# Properties predicted by machine learning (not first-principles results)

ML-DFT (r2SCAN) run on Ni₂Ge (P6₃/mmc, No. 194) finished: reflectivity at 650 nm = 51.9 %
ML-DFT (r2SCAN) run on TeSr2Al2Sn2 (Immm) finished: second-order elastic constant C33 = 68 GPa